About these data: all values are estimated by a machine-learned model of the named method and are neither calculated nor measured. Some random noise has been added.

In this work, the work of separation after relaxation for the interface between K(110) and rock salt-type TiN(110) containing C at 1.50 monolayer coverage (remark: this method has passed no lab check, and failed one on pairs that react) at the ML-predicted r2SCAN+rVV10 level is 1.4 J/m².
Method: ML-predicted HSE06; property: binding energy of the added interstitial; structure: the Mn interstitial added to the SV complex in Ge (remark: all defects neutral); value: about 3.5 eV.
ML-predicted r2SCAN dopant segregation energy (best interface site relative to the semiconductor interior, negative if the interface is preferred) for Al substituting for Si at the plane of contact between Nb3Ge (A15) and Si(111) (remark: an idealized interface): about -1.36 eV.
Q: What is the ML-predicted r2SCAN dopant segregation energy (best interface site relative to the semiconductor interior, negative if the interface is preferred) for the Mn interstitial at the CoSi2/Ge(110) interface (remark: an idealized interface)? A: about -3.89 eV.
Within ML-predicted HSE06, the complex binding energy (sum of the two neutral formation energies minus that of the neutral pair) for a pair of adjacent defects in bixbyite Y2O3 comprising the Be_Y substitutional defect and Bi on the Y sublattice comes to 3.8 eV.
Method: ML-predicted HSE06; property: pair binding energy (neutral charge states, negative if unbound); structure: the 1NN complex of Zr on a host lattice site with a single Cl interstitial in silicon; value: 2.3 eV.
The ML-predicted HSE06 prediction for the neutral-pair binding energy of SiGe with interstitial Zr sitting right next to the Ag_Ge substitutional defect is 2.69 eV.
